A fitted model's guesses for materials that may not exist

Crystal	Symmetry	Theory	Result
NaH3Te2O6	P21/c	ML-r2SCAN	mean atomic volume 12.6 A^3/atom
TaLaLiCs2C6N8	Fm-3m	ML-r2SCAN and HSE06	highest infrared-active longitudinal optical mode frequency 2116 cm⁻¹